Formula & Space group & System & Method & Remark & Result \\
\hline
glassy (GeO$_{2}$)$_{0.925}$(Y$_{2}$O$_{3}$)$_{0.075}$ & - & - & ML-r2SCAN & a learned potential made the glass & formation energy E$_{f}$ -2.29 eV/atom \\
FHg$_{2}$N & Fd-3m & F_N–N_F double antisite, charge: 0 & ML-r2SCAN & - & E$_{f}$ (close antisite pair) 1.54 eV \\
junction between Ba$_{x}$Pb$_{1-x}$TiO$_{3}$ (x = 0.5) and SrSn$_{x}$Ti$_{1-x}$O$_{3}$ (x = 0.25), pseudomorphic on PbHfO$_{3}$(001) & - & - & an ML model of a dielectric-dependent hybrid+SOC & this method failed a lab check & hole barrier from Ba$_{0.5}$Pb$_{0.5}$TiO$_{3}$ into SrSn$_{0.25}$Ti$_{0.75}$O$_{3}$ 0.64 eV \\
junction between In$_{0.125}$Al$_{0.125}$Ga$_{0.75}$N and Al$_{x}$Ga$_{1-x}$N (x = 0.875), pseudomorphic on AlN(10−10) & - & - & ML-HSE06+SOC & this method failed a lab check & hole barrier from In$_{0.125}$Al$_{0.125}$Ga$_{0.75}$N into Al$_{0.875}$Ga$_{0.125}$N 0.90 eV \\
Ge$_{3}$O$_{15}$Sr$_{7}$Zr & R3 & - & ML-r2SCAN & - & predicted band gap E$_{g}$ 4.15 eV \\
(310)-oriented Fe$_{4}$Ni$_{5}$ surface & I4/mmm & - & ML-RPBE & - & RPBE ΔE$_{ads}$(*H) -0.44 eV \\
LiYGeS3 & P21/m & - & ML-HSE06 & - & predicted band gap E$_{g}$ 1.87 eV \\
(10-17)-oriented Bi$_{2}$GeTe$_{4}$ surface & R-3m & from the bulk band edges & ML-r²SCAN+rVV10 & - & VBM depth below vacuum 4.85 eV \\
cubic PrB$_{6}$(111) on tetragonal NbBO$_{4}$(110) & - & - & ML-r²SCAN+rVV10 with HSE06 band edges & this method failed a lab check; 4f levels left out & electron barrier height 0.43 eV \\
Ir(111)/La$_{2}$SiO$_{5}$(−101) interface & - & - & ML-r²SCAN+rVV10 with HSE06 band edges & - & electron barrier height 3.49 eV \\
GaSb3Se6 & Cmc21 & - & ML-r²SCAN+rVV10 & - & B$_{0}$ 26.7 GPa \\
amorphous SiO2/HfO2 with an oxide layer of 75% Y and 25% Dy & - & - & ML-r2SCAN & a learned potential made the glass; this method failed a lab check; the HfO2 is largely crystalline & change in threshold voltage -0.390 V \\
junction between Si$_{0.1875}$Ge$_{0.78125}$Sn$_{0.03125}$ and Si$_{1-x}$Ge$_{x}$ (x = 0.78125), pseudomorphic on GaAs(110) & - & - & ML-HSE06+SOC & this method failed a lab check & electron barrier from Si$_{0.1875}$Ge$_{0.78125}$Sn$_{0.03125}$ into Si$_{0.21875}$Ge$_{0.78125}$ 0.00 eV \\
Al$_{2}$CTi$_{6}$ & P-3m1 & - & ML-r2SCAN & - & E$_{form}$ -0.47 eV/atom \\
RbLiBeBr4 & P21/m & - & ML-r²SCAN+rVV10 & - & electron band mass 0.38 m₀ \\
melt-quenched amorphous Ta$_{61}$Ni$_{25}$Nb$_{14}$ & - & - & ML-r2SCAN & a learned potential made the glass & ΔE$_{f}$ 0.04 eV/atom \\
Mo$_{5}$O$_{17}$Tl$_{4}$ & P-1 & V$_\text{O}^{0}$, O-rich limit & ML-r2SCAN & - & E$_{f}$ 3.79 eV \\
PtS$_{2}$ monolayer/CuZn(110) interface & - & - & ML-r²SCAN+rVV10 with HSE06 band edges & this method failed a lab check & electron barrier height 1.01 eV \\
Na(110)/CaO(001) interface & - & - & ML-r²SCAN+rVV10 with HSE06 band edges & - & electron barrier height 1.86 eV \\
(100)-oriented AlGa$_{7}$Pd$_{8}$Y$_{4}$ surface & Cmc2$_{1}$ & - & ML-r2SCAN & - & work function φ 4.12 eV \\
amorphous Bi67In20Co13 oxide & - & - & ML-r²SCAN with HSE06's shift & a learned potential made the glass; this method failed a lab check & predicted optical band gap (Tauc) 3.06 eV \\
orthorhombic CaPtO$_{3}$(001) deposited on cubic BaSnO$_{3}$(100) & - & - & ML-r²SCAN+rVV10 with HSE06 band edges & - & hole barrier from CaPtO$_{3}$ into BaSnO$_{3}$ 0.84 eV \\
Bi$_{2}$CaO$_{4}$ & C2/m & Zr$_\text{Ca}$ & ML-HSE06 & further charges may be stable & E(1+/0) - E$_{VBM}$ 2.98 eV \\
AlSi$_{2}$ & P2$_{1}$/m & - & ML-PBEsol & - & predicted band gap E$_{g}$ 0.00 eV \\